Output of a DFT surrogate for materials that may not exist

| formula | theory | remark | electron barrier from In$_{0.75}$Ga$_{0.25}$As$_{0.75}$P$_{0.25}$ into Hg$_{0.5625}$Zn$_{0.4375}$S$_{0.6875}$Se$_{0.3125}$ [eV] |
|---|---|---|---|
| In$_{0.75}$Ga$_{0.25}$As$_{0.75}$P$_{0.25}$/Hg$_{0.5625}$Zn$_{0.4375}$S$_{0.6875}$Se$_{0.3125}$ interface grown on InP(001) | ML-HSE06 + SOC | this method failed a lab check | -0.27 |